ML-r2SCAN gives AuSiAl4 (I41/amd) a Pugh's ductility index (B/G) of 2.23.